P4/nmm SmSF(001) on Fm-3m BaTe(100), fit 2 by ML-r2SCAN+rVV10 with HSE06 band edges (remark: 4f levels left out) -> valence band lineup (SmSF measured from BaTe) -1.5 eV
cubic RbF(100)/cubic ZnTe(110) heterojunction by ML-r2SCAN+rVV10 with HSE06 band edges -> valence band lineup (RbF measured from ZnTe) -3.0 eV
cubic CsH(100)/trigonal SiO2(10-10) heterojunction by ML-r2SCAN+rVV10 with HSE06 band edges -> valence band lineup (CsH measured from SiO2) 4.0 eV
chalcopyrite AgInTe2(110)/hexagonal LiO(10-10) heterojunction by ML-r2SCAN+rVV10 with HSE06 band edges -> valence band lineup (AgInTe2 measured from LiO) 0.3 eV
orthorhombic Si2N2O(110)/hexagonal Si3N4(0001) heterojunction by ML-r2SCAN+rVV10 with HSE06 band edges -> valence band lineup (Si2N2O measured from Si3N4) -1.2 eV
trigonal SrMg2N2(0001)/antifluorite Na2Te(111) heterojunction by ML-r2SCAN+rVV10 with HSE06 band edges -> valence band lineup (SrMg2N2 measured from Na2Te) 1.0 eV
cubic InAs(110)/GaTmP2(100) (P-4m2) [zincblende (110)] heterojunction, lattice match 3 by ML-r2SCAN+rVV10 with HSE06 band edges (remark: 4f levels left out) -> valence band lineup (InAs measured from GaTmP2) 0.1 eV
monoclinic Ag2SiS3(10-1)/cubic ZnTe(110) heterojunction by ML-r2SCAN+rVV10 with HSE06 band edges -> valence band lineup (Ag2SiS3 measured from ZnTe) -0.8 eV
Pmc21 InGaN2(100) [wurtzite (11-20)] on P63/mmc AgCoO2(0001) by ML-r2SCAN+rVV10 with HSE06 band edges -> valence band lineup (InGaN2 measured from AgCoO2) -0.1 eV
cubic RbCl(100)/cubic TiCoSb(110) heterojunction by ML-r2SCAN+rVV10 with HSE06 band edges -> valence band lineup (RbCl measured from TiCoSb) -4.7 eV
cubic antiperovskite Sr3BiN(110)/InSe(0001) (P63/mmc) heterojunction, lattice match 2 by ML-r2SCAN+rVV10 with HSE06 band edges -> valence band lineup (Sr3BiN measured from InSe) 1.3 eV
rhombohedral AlF3(10-14)/orthorhombic Ca2Si(011) heterojunction by ML-r2SCAN+rVV10 with HSE06 band edges -> valence band lineup (AlF3 measured from Ca2Si) -7.2 eV
P-3m1 CaMg2As2(0001) on P-3m1 SrMg2N2(10-11) by ML-r2SCAN+rVV10 with HSE06 band edges -> valence band lineup (CaMg2As2 measured from SrMg2N2) 0.8 eV
wolframite-type ZnWO4(010)/monoclinic Nb2O5(100) heterojunction by ML-r2SCAN+rVV10 with HSE06 band edges -> valence band lineup (ZnWO4 measured from Nb2O5) -0.1 eV
orthorhombic GeSe(100)/tetragonal AlInAs2(001) [zincblende (100)] heterojunction by ML-r2SCAN+rVV10 with HSE06 band edges -> valence band lineup (GeSe measured from AlInAs2) -0.2 eV
monoclinic Sr2B2O5(001)/monoclinic Ba2Bi2O5(100) heterojunction by ML-r2SCAN+rVV10 with HSE06 band edges -> valence band lineup (Sr2B2O5 measured from Ba2Bi2O5) -1.3 eV
tetragonal LaCuOS(001)/tetragonal CuInS2(101) heterojunction by ML-r2SCAN+rVV10 with HSE06 band edges -> valence band lineup (LaCuOS measured from CuInS2) 0.3 eV
cubic BP(110)/cubic CaTe(100) heterojunction by ML-r2SCAN+rVV10 with HSE06 band edges -> valence band lineup (BP measured from CaTe) -0.1 eV
monoclinic Bi2Se3O10(100)/hexagonal ZnO(10-10) heterojunction by ML-r2SCAN+rVV10 with HSE06 band edges -> valence band lineup (Bi2Se3O10 measured from ZnO) -1.2 eV
rhombohedral RbDyO2(0001)/cubic InP(110) heterojunction by ML-r2SCAN+rVV10 with HSE06 band edges (remark: 4f levels left out) -> valence band lineup (RbDyO2 measured from InP) 0.9 eV
rhombohedral CaGa2As2(10-14)/cubic CdS(110) heterojunction by ML-r2SCAN+rVV10 with HSE06 band edges -> valence band lineup (CaGa2As2 measured from CdS) 2.5 eV
α-BaCu2Se2(001)/InSe(0001) (P-6m2) heterojunction by ML-r2SCAN+rVV10 with HSE06 band edges -> valence band lineup (BaCu2Se2 measured from InSe) 0.8 eV
hexagonal ZnO(10-10)/tetragonal K2HgO2(110) heterojunction by ML-r2SCAN+rVV10 with HSE06 band edges -> valence band lineup (ZnO measured from K2HgO2) 0.3 eV
cubic SrF2(111)/TiO2(110) (P42/mnm) heterojunction by ML-r2SCAN+rVV10 with HSE06 band edges -> valence band lineup (SrF2 measured from TiO2) -2.4 eV
R-3m CdCl2(0001) on Fm-3m GeTe(111) by ML-r2SCAN+rVV10 with HSE06 band edges -> valence band lineup (CdCl2 measured from GeTe) -4.5 eV
cubic MgRh2O4(100)/tetragonal CuAlS2(110) heterojunction by ML-r2SCAN+rVV10 with HSE06 band edges -> valence band lineup (MgRh2O4 measured from CuAlS2) -0.3 eV
tetragonal Zn3P2(100)/HfO2(010) (Pbca) heterojunction by ML-r2SCAN+rVV10 with HSE06 band edges -> valence band lineup (Zn3P2 measured from HfO2) 4.1 eV
orthorhombic CaNb2O4(100)/cubic GaP(110) heterojunction by ML-r2SCAN+rVV10 with HSE06 band edges -> valence band lineup (CaNb2O4 measured from GaP) 1.0 eV
Pa-3 MgTe2(100) on Fd-3m Ge(111) by ML-r2SCAN+rVV10 with HSE06 band edges -> valence band lineup (MgTe2 measured from Ge) -0.9 eV
α-SrTa2O6(101)/orthorhombic Cu2CdGeS4(010) heterojunction by ML-r2SCAN+rVV10 with HSE06 band edges -> valence band lineup (SrTa2O6 measured from Cu2CdGeS4) -1.7 eV
cubic Mg2Ge(110)/cubic Si(100) heterojunction, lattice match 2 by ML-r2SCAN+rVV10 with HSE06 band edges -> valence band lineup (Mg2Ge measured from Si) 0.4 eV
orthorhombic GeS(001)/chalcopyrite AgInTe2(001) heterojunction by ML-r2SCAN+rVV10 with HSE06 band edges -> valence band lineup (GeS measured from AgInTe2) 0.1 eV